Calculated results with some random noise added

Crystal  Symmetry  Case  Method  Result
zinc-blende GaAs  F-43m  N on As's site next to Zn on Ga's site  approximate DFT-HSE06  complex binding energy for Fermi energy at the valence band edge (> 0 is attractive) 0.21 eV
zinc-blende GaP  F-43m  Te on P's site next to interstitial H  approximate DFT-HSE06  complex binding energy for Te_P^{+} + H_i^{-} → (Te_P–H_i)^{0} (> 0 is attractive) 1.16 eV